The reference value for the ML-estimated heat of formation of Li₂TeH₂O₅ is -1.5 eV/atom.
The room-temperature ML-estimated static relative permittivity of GeO comes to 15.2.
entry: LiAsH₄NO₃F | ML-estimated highest optical mode frequency | 2600 cm⁻¹
TbZn₉O₁₈; ML-estimated volume per atom; 11.39 Å³
Ti0.5Sr0.5Cu? ML-estimated Young modulus is 63 GPa.
What's the ML-estimated E_g of NaFeSn₂O₆? It's 2.6 electronvolts.
As discussed, the ML-estimated band gap of EuSnBiS4 is 1.95 electron volts.
Short answer: ML-estimated shear modulus G of CdAgPS₄ is 16.6 GPa.
Cd2S's ML-estimated T_m is 1000 K.
Summary
MgIr₂C
ML-estimated electrical resistivity: 12.1 microhm-centimetres
Product: CoReTeO6
ML-estimated Debye θ: 305 K
Just to confirm, the room-temperature ML-estimated bandgap of Bi₄Pd(PS₅)₂ is 1.09 electron-volts.